compound, symmetry, system, functional, remark, result
MoCrRu4GaSc, P4/mmm, (101) surface, ML-PBEsol, -, surface energy 2.64 J/m2
tetragonal Rb3PtH5, P4/mbm, -, ML-HSE06, -, optical dielectric constant 2.94
orthorhombic Sr3TiO5, Pnn2, at 300 kelvin, ML-r2SCAN, -, isotopically pure lattice thermal conductivity 2.09 W/(m K)
Nb3Ir on β-Ga2O3(100), -, -, ML-r2SCAN with HSE06 band edges, this method failed a lab check, electron barrier height 0.27 eV
As(01-12)/GaTe monolayer contact, -, -, ML-r2SCAN+rVV10 with HSE06 band edges, this method failed a lab check, electron barrier height 0.82 eV
ZnNiSb2O5, P1, -, ML-r2SCAN+U and HSE06, -, static dielectric constant ε0 11.8
Ia-3 La2O3(110)/I-42m Ag2CdGeTe4(001), -, -, ML-r2SCAN+rVV10 with HSE06 band edges, -, ΔEv (La2O3 relative to Ag2CdGeTe4) -1.83 eV
tetragonal RbNaAl2Si2, P4mm, -, ML-HSE06, -, estimated VBM–CBM gap 0.00 eV
rhombohedral Hf16Al24FeRu7, R-3m, -, ML-r2SCAN, -, bulk elastic modulus 148 GPa
CaAl2 on GaN(0001), -, -, ML-r2SCAN, -, interfacial energy σ -0.27 J/m2
Zr2Ti2Ga5Rh4, R3m, (10-14) surface, ML-r2SCAN, -, workfunction 4.03 eV
In0.5Ga0.5As0.5625P0.4375/In0.5Al0.3125Ga0.1875As on InP(001), -, -, ML-HSE06 with spin–orbit coupling, this method failed a lab check, ΔEv (In0.5Ga0.5As0.5625P0.4375 relative to In0.5Al0.3125Ga0.1875As) 0.06 eV